## CdSi7H2O6·3H2O [P1]
ML-r²SCAN results
static dielectric constant: 4.61

## GdSc3C3 [R3c, rhombohedral]
ML-HSEsol results
static dielectric constant: 53.9

## Sr2LuNbO6 [P-3m1, trigonal]
ML-PBE0 results
static dielectric constant: 46.0

## RhSbTe [P2_13, cubic]
ML-r²SCAN results
static dielectric constant: 29.5